Crystal  Symmetry  Functional  N(E$_{F}$) [per eV per atom]
tetragonal CaYK$_{3}$  I4mm  ML-r²SCAN  0.8